Surrogate-model predictions

At the ML-predicted HSE06 level, Pd on Si's site next to interstitial C in diamond cubic Si [Fd-3m] (remark: shallow levels aren't counted) shows a transition level above valence band (0/-1) of 0.75 eV.
According to ML-predicted HSE06, N on O's site next to Na on Ge's site in quartz-type GeO2 (remark: shallow levels aren't counted) has a E_C − ε(+1/0) of 3.58 eV.
At the ML-HSE06 level, C on O's site next to interstitial Li in α-quartz SiO2 (remark: shallow levels aren't counted) shows a thermodynamic 0/-1 level above the valence band of 4.35 eV.
According to ML-estimated HSE06, substitutional W on the Ga sublattice paired with an extra, interstitial Ga atom in monoclinic Ga2O3 (remark: shallow levels aren't counted) has a +4/+3 ionization level above the VBM of 2.06 eV.
According to ML-predicted HSE06, the nearest-neighbour configuration of a single Nb atom replacing Mo and substitutional Zr on the Mo site in 2H-MoS2 [P63/mmc] (remark: shallow levels aren't counted) has a distance of the -2/-3 level below the conduction band of 0.87 eV.
At the ML-estimated HSE06 level, a complex of arsenic replacing a carbon atom and lutetium substituting for carbon in 4H-SiC shows a binding energy of the neutral pair of 1.53 eV.
According to ML-estimated r2SCAN, W in interstitial configuration in the +3 charge state in tetragonal ZrO2 has a long-range migration barrier of 2.33 eV.
According to ML-HSE06, As on the Ga site paired with F at an As site in zinc-blende GaAs [F-43m] has a pair binding energy (As_Ga(+1) + F_As(+1) → As_Ga–F_As(+2)) of 1.53 eV.
According to ML-estimated HSE06, As on O's site next to P on Hf's site in monoclinic HfO2 has a complex binding energy, As_O(+7) + P_Hf(+1) → As_O–P_Hf(+8) of 0.42 eV.
According to surrogate HSE06, the nearest-neighbour configuration of substitutional Cd on the In site and Ga on the P sublattice in ZB InP (remark: shallow levels aren't counted) has an energy of the 0/-1 transition above the valence band top of 1 eV.
At the surrogate HSE06 level, niobium in place of one aluminum atom next to substitutional nickel on the aluminum sublattice in α-Al2O3 [R-3c] shows a binding energy of the 0 complex of 0.76 eV.
According to ML-predicted HSE06, the Bi_Ge-Li_i pair in germanium has a binding energy with pair and constituents neutral of 0.06 eV.
According to ML-estimated HSE06, a K_i interstitial beside N substituting for C in C [Fd-3m] (remark: shallow levels aren't counted) has a location of ε(+1/0) above the valence band edge of 2.76 eV.
According to ML-estimated HSE06, As on N's site next to In on Al's site in wurtzite AlN has a stabilization energy of the pair in As_N(+3) + In_Al(0) → As_N–In_Al(+3) of 0.39 eV.
At the ML-predicted HSE06 level, the 1NN complex of a single Si atom replacing Hf with interstitial O in HfZrO4 [Pc] (an ordered alloy) shows a binding energy for Si_Hf(+1) + O_i(0) → Si_Hf–O_i(+1) of 1.04 eV.
According to ML-predicted HSE06, a nearest-neighbor pair of a Ni atom at an interstitial site and a F interstitial in B4 ZnO has a binding energy with the Fermi level at mid-gap of 1.01 eV.
According to surrogate HSE06, a complex of substitutional F on the P site and the Mn interstitial at nearest-neighbour separation in zinc-blende GaP [F-43m] (remark: shallow levels aren't counted) has a ε(+3/+2) above the valence band maximum of 0.22 eV.
According to ML-predicted HSE06, the nearest-neighbour pair of the Cr_i defect and the C-on-N substitution in beta-Si3N4 [P63/m] (remark: shallow levels aren't counted) has a (+1/0) level measured from the valence band maximum of 2.59 eV.
At the surrogate HSE06 level, Be on Sn's site next to P on O's site in rutile SnO2 [P42/mnm] shows a E_B (neutral) of 4.07 eV.
At the estimated HSE06 level, Ge on Si's site next to Ti on Hf's site in hafnon, HfSiO4 (remark: shallow levels aren't counted) shows a transition level for -3/-4 relative to the VBM of 7.13 eV.
At the estimated HSE06 level, O on Ga's site next to Sn on In's site in InGaZnO4 [P2/m] (an ordered alloy) (remark: shallow levels aren't counted) shows a transition level above valence band (+1/0) of 2.17 eV.
According to ML-predicted HSE06, an interstitial Co atom paired with one Al atom in place of a host B atom at nearest-neighbour distance in cubic BN has a binding energy (Fermi level at mid-gap) of 0.12 eV.
According to ML-estimated HSE06, a fluorine atom occupying a nitrogen site next to interstitial lithium in wurtzite GaN [P63mc] has a fixed-charge binding energy for F_N(+2) + Li_i(+1) → F_N–Li_i(+3) of -1.01 eV.